Sr$_{6}$YRh(BO$_{3}$)$_{6}$ (R-3) by ML-DFT-r2SCAN -> vibrational contribution to the free energy at 100 K 86.7 meV per atom